Formula & Symmetry & System & Method & Remark & Result \\
\hline
monoclinic Zn$_2$Mg$_4$Te$_3$Se$_3$ & Cm, No. 8 & Se interstitial & ML-hybrid DFT (HSE06) & further charges may be stable & transition level above valence band (+1/0) 0.3 eV \\
orthorhombic Be$_6$MnTaN$_6$ & Pnma, No. 62 & N vacancy hopping, path: the easiest & ML-r2SCAN on a learned potential's paths & - & migration barrier 2.7 eV \\